# Estimates from a network trained on simulations for known or invented materials (not simulated directly)

ML-DFT (r2SCAN) run on Zr2WN2 (I4/mmm) finished: imaginary part of the interband dielectric function at 2 eV = 11.7
ML-r²SCAN+rVV10 run on RbNa2LiI4 (#63) finished: hole effective mass along c = 2.28 m_e